Output of a DFT surrogate for known or invented materials:

ML-r2SCAN with HSE06 band edges predicts that a Cr dopant on a Ge site in GeO₂ (germania) (#136) (in the growth environment that most promotes this defect) (remark: further charges may be stable) has a formation energy ΔEf with the Fermi level at the center of the bandgap of 0.3 eV.

an ML model of the study of a defect (r2SCAN+rVV10, against HSE06's band edges) predicts that an interstitial H atom in Cd₃Ga₆Ge₃Sb₈As₄ (#46) (remark: further charges may be stable) has a formation energy of the defect with the Fermi level at mid-gap, under growth conditions that favour it of 1.5 eV.

ML-r2SCAN+rVV10 with HSE06 band edges gives Mn on Cr's site in K2ScCrS4 (P2/m) (in the growth that favours it most) (remark: further charges may be stable) a formation energy ΔEf with the Fermi level at the center of the bandgap of 0.1 eV.

an ML model of the study of a defect (r2SCAN, against HSE06's band edges) predicts that V on P's site in ZnP2 (P21/c) (remark: further charges may be stable) has a formation energy of the defect with the Fermi level at mid-gap, under growth conditions that favour it of 3.2 eV.

ML-r2SCAN with HSE06 band edges predicts that a F dopant on an O site in PbTi₃O₇ (#11) (in the growth environment that most promotes this defect) (remark: further charges may be stable) has a formation energy ΔEf with the Fermi level at the center of the bandgap of -0.6 eV.

ML-r2SCAN with HSE06 band edges gives O vacancy in CaAlTaO5 (C2/c) (in the growth that favours it most) (remark: further charges may be stable) a formation energy ΔEf with the Fermi level at the center of the bandgap of -0.7 eV.

ML-r2SCAN with HSE06 band edges gives Zr vacancy in ZrO2 (P21/c) (in the growth that favours it most) (remark: further charges may be stable) a formation energy ΔEf with the Fermi level at the center of the bandgap of 3.3 eV.

ML-r2SCAN+rVV10 with HSE06 band edges gives a vacant O site in BaCa₅O₆ (#12) (in the growth environment that most promotes this defect) (remark: further charges may be stable) a formation energy ΔEf with the Fermi level at the center of the bandgap of -0.2 eV.

ML-r2SCAN with HSE06 band edges gives La on Sr's site in Sr2CaO3 (P-3m1) (in the growth that favours it most) (remark: further charges may be stable) a formation energy ΔEf with the Fermi level at the center of the bandgap of -1.6 eV.

an ML model of the study of a defect (r2SCAN, against HSE06's band edges) gives N on Te's site in CsDyTe2O8 (P2/c) (remark: further charges may be stable) a formation energy of the defect with the Fermi level at mid-gap, under growth conditions that favour it of 5.7 eV.

an ML model of the study of a defect (r2SCAN, against HSE06's band edges) predicts that a N dopant on an O site in LaAlO₃ (LAO) (#167) (remark: further charges may be stable) has a formation energy of the defect with the Fermi level at mid-gap, under growth conditions that favour it of 1.5 eV.

ML-r2SCAN with HSE06 band edges predicts that an Al dopant on a Ga site in GaN (gallium nitride) (#186) (in the growth environment that most promotes this defect) (remark: further charges may be stable) has a formation energy ΔEf with the Fermi level at the center of the bandgap of 0.0 eV.

ML-r2SCAN with HSE06 band edges gives a H dopant on a Te site in NaBTeO₅ (#15) (in the growth environment that most promotes this defect) (remark: further charges may be stable) a formation energy ΔEf with the Fermi level at the center of the bandgap of 5.8 eV.

ML-r2SCAN with HSE06 band edges gives Zn on Cu's site in CuScO2 (P63/mmc) (in the growth that favours it most) (remark: further charges may be stable) a formation energy ΔEf with the Fermi level at the center of the bandgap of 2.0 eV.

ML-r2SCAN with HSE06 band edges gives N on O's site in SbBO3 (P21/c) (in the growth that favours it most) (remark: further charges may be stable) a formation energy ΔEf with the Fermi level at the center of the bandgap of 2.2 eV.

ML-r2SCAN with HSE06 band edges predicts that a S dopant on an O site in high-barium disilicate (in the growth environment that most promotes this defect) (remark: further charges may be stable) has a formation energy ΔEf with the Fermi level at the center of the bandgap of 1.1 eV.

an ML model of the study of a defect (r2SCAN, against HSE06's band edges) gives interstitial Pd in Cd5ZnO6 (C2/m) (remark: further charges may be stable) a formation energy of the defect with the Fermi level at mid-gap, under growth conditions that favour it of 0.9 eV.

ML-r2SCAN with HSE06 band edges gives a K dopant on a Ba site in celsian-type BaAl₂Ge₂O₈ (in the growth environment that most promotes this defect) (remark: further charges may be stable) a formation energy ΔEf with the Fermi level at the center of the bandgap of 0.7 eV.

ML-r2SCAN with HSE06 band edges gives Li on the Ti site in Li₂Cr₂TiS₆ (#12) (in the growth environment that most promotes this defect) (remark: further charges may be stable) a formation energy ΔEf with the Fermi level at the center of the bandgap of 1.1 eV.

ML-r2SCAN with HSE06 band edges gives a C dopant on a Sb site in half-Heusler TaRuSb (in the growth environment that most promotes this defect) (remark: further charges may be stable) a formation energy ΔEf with the Fermi level at the center of the bandgap of 6.1 eV.

ML-r2SCAN with HSE06 band edges gives a Mg dopant on a Tm site in Ba₆Tm₂Ga₄O₁₅ (#5) (in the growth environment that most promotes this defect) (remark: further charges may be stable) a formation energy ΔEf with the Fermi level at the center of the bandgap of -0.2 eV.

ML-r2SCAN+rVV10 with HSE06 band edges gives an interstitial H atom in Cu₂CdGeTeSe₃ (#8) (in the growth environment that most promotes this defect) (remark: further charges may be stable) a formation energy ΔEf with the Fermi level at the center of the bandgap of 1.6 eV.

ML-r2SCAN with HSE06 band edges predicts that a vacant Ra site in RaCeN₂ (#194) (in the growth environment that most promotes this defect) (remark: further charges may be stable) has a formation energy ΔEf with the Fermi level at the center of the bandgap of 1.8 eV.

ML-r2SCAN with HSE06 band edges predicts that a Li dopant on a Ca site in Ca₄MgSi₂N₆ (#70) (in the growth environment that most promotes this defect) (remark: further charges may be stable) has a formation energy ΔEf with the Fermi level at the center of the bandgap of 0.5 eV.

ML-r2SCAN with HSE06 band edges predicts that Ni on Al's site in Al5C3N (P63/mmc) (in the growth that favours it most) (remark: further charges may be stable) has a formation energy ΔEf with the Fermi level at the center of the bandgap of 3.0 eV.

an ML model of the study of a defect (r2SCAN, against HSE06's band edges) predicts that an interstitial Li atom in Na₂Cu₂MgZnTe₄ (#6) (remark: further charges may be stable) has a formation energy of the defect with the Fermi level at mid-gap, under growth conditions that favour it of 1.2 eV.

ML-r2SCAN with HSE06 band edges predicts that a vacant Be site in BeSnAs₂ (#114) (in the growth environment that most promotes this defect) (remark: further charges may be stable) has a formation energy ΔEf with the Fermi level at the center of the bandgap of 1.4 eV.

an ML model of the study of a defect (r2SCAN, against HSE06's band edges, with one trapped carrier's self-interaction removed) predicts that a Sn dopant on a W site in cation-ordered wurtzite Zn₃WN₄ (remark: further charges may be stable) has a formation energy of the defect with the Fermi level at mid-gap, under growth conditions that favour it of 3.6 eV.

ML-r2SCAN with HSE06 band edges gives a Sc dopant on a Ba site in BaGe(PO₄)₂ (#12) (in the growth environment that most promotes this defect) (remark: further charges may be stable) a formation energy ΔEf with the Fermi level at the center of the bandgap of 2.5 eV.

an ML model of the study of a defect (r2SCAN, against HSE06's band edges) gives a Zr dopant on a Nb site in GeNb₂O₆ (#15) (remark: further charges may be stable) a formation energy of the defect with the Fermi level at mid-gap, under growth conditions that favour it of 0.3 eV.

ML-r2SCAN+rVV10 with HSE06 band edges gives a vacant S site in MgS (magnesium sulfide) (#194) (in the growth environment that most promotes this defect) (remark: further charges may be stable) a formation energy ΔEf with the Fermi level at the center of the bandgap of 0.6 eV.

ML-r2SCAN with HSE06 band edges gives Rh on Si's site in Si3N4 (P31c) (in the growth that favours it most) (remark: further charges may be stable) a formation energy ΔEf with the Fermi level at the center of the bandgap of 4.4 eV.